Machine-learning estimates for known or invented materials (not simulated directly).

[ML-r²SCAN] RhSb (space group P6_3/mmc, no. 194), Rh_Sb + Sb_Rh antisite pair, charge: 0: formation energy of a close antisite pair = 4.03 eV
[ML-r²SCAN] CaMoGa2O4 (space group P-6m2, no. 187), Ca_Mo + Mo_Ca antisite pair, charge: 0: formation energy of a close antisite pair = 1.66 eV
[ML-r²SCAN] Ba2LuZrHO5 (space group I4mm), Ba and H on each other's sites, charge: 0: formation energy of a close antisite pair = 4.80 eV
[ML-r²SCAN] Ni4Zn3Sn (space group Pmmn, no. 59), Ni_Sn + Sn_Ni antisite pair, charge: 0: formation energy of a close antisite pair = 1.16 eV